Surrogate-model predictions

Crystal & Method & Remark & Work of separation [J/m²] \\
\hline
P-3m1 Zr5Te6(10-10) on I4/mcm BaTe2(101) & ML-estimated r2SCAN+rVV10 & this method failed a lab check: work of separation & 1.15 \\
Fd-3m YPt$_2$(100)/Im-3m tantalum(100) interface & ML-estimated r2SCAN+rVV10 & - & 4.39 \\
beryllium(0001)/yttrium hexaboride (111) interface & ML-estimated r2SCAN+rVV10 & this method has passed no lab check, and failed one on pairs that react & 2.44 \\
P2$_1$/c SrBiO$_3$(011)/Pnma strontium carbonate (001) interface & ML-estimated r2SCAN+rVV10 & - & 1.07 \\